1. triclinic Li2Cr2O7 (space group P-1), point defect H_i, in the growth that favours it most: ML-r²SCAN with HSE06 band edges (remark: further charges may be stable) formation energy (E_F = E_g/2) 0.0 eV
2. ZnAlAsSe (space group R3m), Mg on Al's site: an ML model of the study of a defect (r²SCAN, against HSE06's band edges) (remark: further charges may be stable) formation energy of the defect with the Fermi level at mid-gap, under growth conditions that favour it 0.8 eV